Estimated by a model fitted to DFT

{"formula": "Pt (001)/anti-CdI2-type Nb2C (01−12)", "xc": "surrogate r2SCAN+rVV10", "remark": "this method has passed no lab check, and failed one on pairs that react", "work of separation [J/m²]": 4.96}
{"formula": "Cmcm ZrSi(010) on P-6m2 GaSe(0001)", "xc": "surrogate r2SCAN+rVV10", "remark": "this method failed a lab check: work of separation", "work of separation [J/m²]": 0.28}
{"formula": "orthorhombic Cu2CdSiSe4 (010)/tetragonal Ga2Te5 (100) junction", "xc": "surrogate r2SCAN+rVV10", "work of separation [J/m²]": 0.3}
{"formula": "Pm-3m CoAl(110) on Pnma ZrPtGe(101)", "xc": "surrogate r2SCAN+rVV10", "work of separation [J/m²]": 3.64}
{"formula": "rhombohedral SrZrN2 (10-14)/cubic ZnAl2S4 (100) junction", "xc": "surrogate r2SCAN+rVV10", "work of separation [J/m²]": 1.08}
{"formula": "hexagonal Zr3Al3C5 (0001)/trigonal Nd2O2Se (0001) junction", "xc": "surrogate r2SCAN+rVV10", "remark": "this method failed a lab check: work of separation", "work of separation [J/m²]": 1.62}
{"formula": "tetragonal ZrSiS (001)/tetragonal In2S3 (001) junction", "xc": "surrogate r2SCAN+rVV10", "remark": "this method failed a lab check: work of separation", "work of separation [J/m²]": 0.35}
{"formula": "hexagonal CdSe (11-20)/cubic Cs2PtCl6 (100) junction", "xc": "surrogate r2SCAN+rVV10", "work of separation [J/m²]": 0.19}
{"formula": "trigonal TiSe2 (0001)/hexagonal YSi2 (10-10) junction", "xc": "surrogate r2SCAN+rVV10", "work of separation [J/m²]": 0.45}
{"formula": "monoclinic TaSb2 (001)/tetragonal Zr2Ni (110) junction", "xc": "surrogate r2SCAN+rVV10", "work of separation [J/m²]": 3.32}
{"formula": "Pm-3m HfIr3(100) on Pm-3m SrZrO3(100)", "xc": "surrogate r2SCAN+rVV10", "remark": "this method failed a lab check: work of separation", "work of separation [J/m²]": 1.94}
{"formula": "cubic TiIr3 (111)/hexagonal Tm (0001) junction", "xc": "surrogate r2SCAN+rVV10", "work of separation [J/m²]": 4.39}
{"formula": "cubic Fe4N (100)/tetragonal CuMnAs (100) junction", "xc": "surrogate r2SCAN+rVV10", "work of separation [J/m²]": 3.34}
{"formula": "Ccce AuSn4(010) on Cc Ga2Se3(010)", "xc": "surrogate r2SCAN+rVV10", "remark": "this method failed a lab check: work of separation", "work of separation [J/m²]": 0.56}
{"formula": "tetragonal Ga2AsP (112) [zincblende (110)]/cubic ZnS (110) junction", "xc": "surrogate r2SCAN+rVV10", "work of separation [J/m²]": 1.53}
{"formula": "orthorhombic Ni2Ge (100)/cubic Pd (110) junction", "xc": "surrogate r2SCAN+rVV10", "work of separation [J/m²]": 3.92}